Estimates from a network trained on simulations for real and hypothetical materials (not calculations).

When non-crystalline In₂O₃–ZnO–SnO₂ (37 mol% In₂O₃, 53.4 mol% ZnO, 9.6 mol% SnO₂) is calculated with ML-r²SCAN+rVV10 (remark: a learned potential made the glass), the E-modulus is 106 GPa.

We ran ML-r²SCAN with HSE06 band edges on a Mg_Sc center in SrSc₂(SeO₃)₄ (#2) (defect formation energy minimized over growth conditions) (remark: further charges may be stable) and found that its ΔH_f (E_F = E_VBM + E_g/2) is -0.4 eV.

We ran ML-DFT (r2SCAN) on Pt and Pd on each other's sites in LaPtPd (P-62m) (charge: 0) and found that its site-exchange energy for two neighboring atoms is 0.5 eV.

When MnPS₃(001) covered by NaBr(100) is calculated with ML-r²SCAN+rVV10 with HSE06 band edges, the E_v(film) - E_v(substrate) is -0.1 eV.

When a PtTe contact to 1L-α-In₂Se₃ (tetrahedral In down) is calculated with ML-r²SCAN+rVV10, the ideal work of separation (unrelaxed) is 0.3 J m-2.

We ran ML-r²SCAN+D4 on Bi₈As₇P (#65) and found that its bulk modulus is 55 GPa.

We ran ML-DFT (r2SCAN) on a (100)-oriented surface of CuGaGeSiP₄ (#82) and found that its surface formation energy is 1.1 J m-2.

We ran ML-DFT (r2SCAN) on Ir2Cu5Sn6Bi2 (P-3m1) and found that its predicted VBM–CBM gap is 0.0 eV.

We ran ML-r²SCAN+rVV10 with HSE06 band edges on rock salt-type NaF(110) with a Mo(110) overlayer and found that its Schottky barrier height for electrons is 2.5 eV.

When BaSc₃Hg₂ (#12) is calculated with ML-DFT (r2SCAN), the electrical resistivity at 300 K is 144 μΩ cm.

We ran ML-r²SCAN+rVV10 on Si-terminated A15-type V₃Si(111) with a Cd(0001) overlayer (remark: this method failed a lab check) and found that its work of separation (WoS) is 2.1 J m-2.

When the (101) surface of ScTiNb2V2O12 (P-1) is calculated with ML-DFT (r2SCAN), the surface formation energy is 1.0 J m-2.